These calculated values have been blurred a little, so none is exact.

Property: work of separation; system: P42/mnm MoO2(100) covered by P63/mcm Ti5Si3(0001); approximate r2SCAN+rVV10 value: about 3.6 J/m².
Within approximate r2SCAN meta-GGA, the unrelaxed work of separation for a crystalline Mo3AlC4 electrode on a-HfO2, with 4.5 O/nm² at the interface (remark: a learned potential made the glass) comes to about 2.8 J/m².
Q: What is the approximate r2SCAN+rVV10 with HSE06 band edges conduction offset (film less substrate) for P4mm PbTiO3(100) deposited on Pm-3m RbAu(110)? A: about 0.61 eV.
Our approximate HSE06 hybrid DFT estimate of the migration barrier (within the (0 0 1) plane) for Ru interstitial migration in ZnO (+2 charge state) (remark: At the highest saddle the closed shell isn't the lowest electronic state; If the spin changes on the way, to 4 unpaired electrons, the barrier in r2SCAN in the smaller cell could be as low as 1.13 eV; If the spin changes on the way, to 2 unpaired electrons, the barrier in r2SCAN could be as low as 1.01 eV; If the spin changes on the way, to 2 unpaired electrons, the barrier in HSE06 could be as low as 1.35 eV) is about 1.99 eV.
Method: approximate r2SCAN meta-GGA; property: lowest energy found relative to the nearest pair (charge -3, 4.36 Å apart); structure: the (Al_Si–Be_Si) defect complex in 4H-SiC (P63mc); value: -0.2 eV.
